Estimates for ideal, clean interfaces

ML-estimated r2SCAN+rVV10 gives a film of AlAs (110) on Ca3GeO (121) an interface separation energy of 0.99 J m⁻².
ML-estimated r2SCAN+rVV10 gives a film of PdHg (101) on Bi2O2Se (101) (remark: this method failed a lab check: work of separation) an interface separation energy of 0.72 J m⁻².
ML-estimated r2SCAN+rVV10 predicts that R-3m PtCoO2(01-12) on P4/nmm TaMoN(001) has an interface separation energy of 1.95 J m⁻².
ML-estimated r2SCAN+rVV10 gives Fm-3m PtSn2(110) on P63/mmc Zr(10-11) an interface separation energy of 2.79 J m⁻².
ML-estimated r2SCAN+rVV10 predicts that a film of MnBi (10-10) on BaSnO3 (100) (remark: this method failed a lab check: work of separation) has an interface separation energy of 1.03 J m⁻².
ML-estimated r2SCAN+rVV10 gives P42/n Zr3Si(110) on Pm-3m NdHg(110) an interface separation energy of 2.49 J m⁻².
ML-estimated r2SCAN+rVV10 predicts that a film of K2S (110) on AlP (100) has an interface separation energy of 1.03 J m⁻².
ML-estimated r2SCAN+rVV10 gives a film of MgCN2 (01-12) on Na2HgO2 (001) an interface separation energy of 0.48 J m⁻².
ML-estimated r2SCAN+rVV10 gives a film of LuRh2 (111) on Cu2O (111) (remark: this method failed a lab check: work of separation) an interface separation energy of 3.28 J m⁻².
ML-estimated r2SCAN+rVV10 gives Pm-3m VIr3(100) on Pm-3m HoMg(100) an interface separation energy of 4.69 J m⁻².
ML-estimated r2SCAN+rVV10 gives a film of ThRh3 (100) on tetragonal HfO2 (001) (remark: this method failed a lab check: work of separation) an interface separation energy of 1.59 J m⁻².
ML-estimated r2SCAN+rVV10 gives a film of hexagonal La (0001) on CuAl2 (101) an interface separation energy of 2.5 J m⁻².